ML-HSEsol predicts that BaPbY2Se6 (space group Pmn21) has a high-frequency relative permittivity of 8. ML-HSE06 gives monoclinic Rb$_2$C$_6$O$_4$Br$_2$·2H$_2$O (space group P2$_1$/c, No. 14) a high-frequency relative permittivity of 3.0. ML-r²SCAN gives tetragonal Na$_3$AgS$_2$ (space group I$\bar{4}$, No. 82) a high-frequency dielectric constant ε$_∞$ (r2SCAN) of 4.0. ML-r²SCAN gives monoclinic Li$_3$GeTe$_3$ (space group P2$_1$/c, No. 14) a high-frequency dielectric constant ε$_∞$ (r2SCAN) of 6.1. ML-HSE06 predicts that trigonal P$_2$TeO$_6$F$_2$ (space group P$\bar{3}$, No. 147) has a high-frequency relative permittivity of 2.8. ML-r²SCAN gives monoclinic SiI$_2$Cl (space group C2/m, No. 12) a high-frequency dielectric constant ε$_∞$ (r2SCAN) of 3.2. ML-HSE06 predicts that trigonal CsTlZrF$_6$ (space group P312, No. 149) has a high-frequency relative permittivity of 2.1. ML-r2SCAN+U and HSE06 predicts that monoclinic Na$_2$Ni$_3$(AsO$_4$)$_2$(OH)$_2$ (space group C2/m, No. 12) has a high-frequency relative permittivity of 3.1. ML-r²SCAN predicts that AgPH2Se4 (space group P1) has a high-frequency dielectric constant ε$_∞$ (r2SCAN) of 5.8. ML-HSE06 predicts that CaBi4Te7 (space group Cm) has a high-frequency relative permittivity of 18. ML-r²SCAN predicts that orthorhombic CsGaO$_2$ (space group Pna2$_1$, No. 33) has a high-frequency relative permittivity of 3.2. ML-HSE06 predicts that orthorhombic CaHgSe$_2$ (space group Pmn2$_1$, No. 31) has a high-frequency relative permittivity of 6.5.